Neural-network predictions for materials that may not exist.

scheelite-type VTmO4 (101) surface, from the bulk band edges | ML-r2SCAN (remark: 4f levels left out) | electron affinity: 3.25 eV
MnAlSnTe4 (space group I-4) | ML-r2SCAN | Young's modulus: 20.0 GPa
Ru3TaLa2 (space group R-3m) | ML-r2SCAN | lowest plasma frequency: 3.94 eV
Au3Pd3Mo2Ga5Ba2 (space group Ibam) | ML-r2SCAN | reflectance (550 nm): 54.6 %